Machine-learning estimates, not calculations

1. α-Al2O3, Cl_O-Cu_i pair: ML-HSE06 binding energy (positive if they attract) (Cl_O(-1) + Cu_i(-1) → Cl_O–Cu_i(-2)) 0.85 eV
2. monoclinic HfO2 in P21/c, Ca_Hf-Na_Hf pair: ML-HSE06 binding energy (positive if they attract) (Ca_Hf(-2) + Na_Hf(-3) → Ca_Hf–Na_Hf(-5)) -1.16 eV